| Formula | Space group | Method | Result |
|---|---|---|---|
| tetragonal Ca4La2Ni9Sn12Rh3 | P-4m2 | ML-r2SCAN | plasma frequency ω_p 3.60 eV |
| tetragonal Ti8Zn6In4Rh15 | P4/nmm | ML-r2SCAN | plasma frequency ω_p 2.64 eV |
| orthorhombic ZrIr5Si | Amm2 | ML-r2SCAN | plasma frequency ω_p 4.01 eV |
| hexagonal HfCoSn | P-62c | ML-r2SCAN | plasma frequency ω_p 1.39 eV |
| tetragonal Ca2AuZn3Sn4 | P4/mmm | ML-r2SCAN | plasma frequency ω_p 4.81 eV |
| tetragonal Sn3Bi2Sb2 | P4/nmm | ML-r2SCAN+rVV10, from the Fermi surface | average Drude plasma frequency 5.97 eV |
| hexagonal Sc3Pd2Ga3 | P-62m | ML-r2SCAN | plasma frequency ω_p 4.24 eV |
| Ca3EuCo2 | P-4 | ML-r2SCAN+rVV10 | plasma frequency ω_p 1.47 eV |
| tetragonal BaHg3Po4 | I-42m | ML-r2SCAN+rVV10 | plasma frequency ω_p 1.08 eV |
| monoclinic Pd5Mg | C2/m | ML-r2SCAN | plasma frequency ω_p 4.77 eV |
| WRh6 | Cmcm | ML-r2SCAN | plasma frequency ω_p 5.07 eV |
| monoclinic CaLaMgIn | P2/m | ML-r2SCAN | plasma frequency ω_p 2.58 eV |
| Ta5Ti4In2 | C2/m | ML-r2SCAN | plasma frequency ω_p 2.35 eV |
| rhombohedral Ca5La3In8Sn6Bi16 | R-3 | ML-r2SCAN+rVV10 | plasma frequency ω_p 2.14 eV |
| orthorhombic Se4LaAs3 | Cmmm | ML-r2SCAN | intraband plasma energy at the r2SCAN level 4.11 eV |
| monoclinic MoPt4Mn | C2/m | ML-r2SCAN | plasma frequency ω_p 3.70 eV |
| tetragonal BaPdZnGe2 | I-4m2 | ML-r2SCAN | plasma frequency ω_p 4.72 eV |
| rhombohedral La2InSe | R3m | ML-r2SCAN | plasma frequency ω_p 2.57 eV |
| Ni2IrSb | P4/mmm | ML-r2SCAN | plasma frequency ω_p 3.09 eV |
| orthorhombic Sr3Zn7Ga4 | Cmmm | ML-r2SCAN | plasma frequency ω_p 4.38 eV |
| tetragonal NbPd3 | I4/mmm | ML-r2SCAN | plasma frequency ω_p 4.48 eV |
| tetragonal Ba2Mg3Ga5 | P-4m2 | ML-r2SCAN | plasma frequency ω_p 4.10 eV |
| triclinic In4Sc2Mo | P-1 | ML-r2SCAN | plasma frequency ω_p 2.94 eV |
| Ti3NbP3 | Pm-3m | ML-r2SCAN | plasma frequency ω_p 4.97 eV |